Estimated by a model fitted to DFT

| crystal | system | theory | stabilization energy of the pair in Al_Ge(-1) + Cl_O(+1) → Al_Ge–Cl_O(0) [eV] |
|---|---|---|---|
| quartz-type GeO2 | complex of an Al_Ge substitution and a Cl_O substitution | surrogate HSE06 | 1.37 |